Within ML-r2SCAN, PdC4 (palladium carbide) (space group C2/m) is found to have a localised surface plasmon Q factor (−ε1/ε2) for 633 nm light of 0.21.
Within ML-r2SCAN, ZnMoO4 (space group Cmcm) is found to have an average elastic wave velocity vm of 3.10 km/s.